Estimated by a model fitted to DFT

Formula & Theory & Remark & Work of separation [J/m²] \\
\hline
SrRuO$_3$(100) (Pnma) grown on CoPt(001) (P4/mmm) & ML-predicted r2SCAN+rVV10 & - & 2.42 \\
NdCd(100) (Pm$\bar{3}$m) grown on NiWO$_4$(120) (P2/c) & ML-predicted r2SCAN+rVV10 & this method failed a lab check: work of separation & 3.27 \\
ScB$_{12}$(111) (Fm$\bar{3}$m) grown on PdCu$_3$(111) (Pm$\bar{3}$m) & ML-predicted r2SCAN+rVV10 & - & 4.2 \\
P63/mmc Sm(0001) on Fm-3m NiSi2(111) & ML-predicted r2SCAN+rVV10 & - & 3.57 \\
I4/mmm TiAl3(112) on Pna21 CdP2(010) & ML-predicted r2SCAN+rVV10 & this method failed a lab check: work of separation & 1.36 \\
Im-3m Ta(100) on Pnma Sr2Ge(010) & ML-predicted r2SCAN+rVV10 & this method failed a lab check: work of separation & 2.01 \\
Ni$_3$Si(100) (Pm$\bar{3}$m) grown on NbGa$_3$(001) (I4/mmm) & ML-predicted r2SCAN+rVV10 & - & 4.36 \\
InTe(111) (Fm$\bar{3}$m) grown on BaI$_2$(001) (Pnma) & ML-predicted r2SCAN+rVV10 & this method failed a lab check: work of separation & 0.32 \\
MgH$_2$(100) (P4$_2$/mnm) grown on Rb$_2$Te(110) (Fm$\bar{3}$m) & ML-predicted r2SCAN+rVV10 & - & 0.39 \\
Bi$_2$Ru$_2$O$_7$(111) (Fd$\bar{3}$m) grown on NbPd$_3$(101) (I4/mmm) & ML-predicted r2SCAN+rVV10 & - & 4.24 \\
Ti$_6$Ge$_5$(010) (Ibam) grown on Ge(100) (Fd$\bar{3}$m) & ML-predicted r2SCAN+rVV10 & this method failed a lab check: work of separation & 2.1 \\
YPt$_3$(100) (Pm$\bar{3}$m) grown on IrO$_2$(100) (P4$_2$/mnm) & ML-predicted r2SCAN+rVV10 & - & 3.2 \\
P-43m Cu3TaSe4(100) on Fm-3m CaS(100) & ML-predicted r2SCAN+rVV10 & - & 0.82 \\
P-3m1 Ba3MgNb2O9(11-20) on Pm-3m K3AuO(110) & ML-predicted r2SCAN+rVV10 & - & 0.85 \\
Fm-3m ScB12(110) on R-3c LaCuO3(11-20) & ML-predicted r2SCAN+rVV10 & - & 4.44 \\
Ni$_3$B(001) (Pnma) grown on Cu(110) (Fm$\bar{3}$m) & ML-predicted r2SCAN+rVV10 & - & 3.72 \\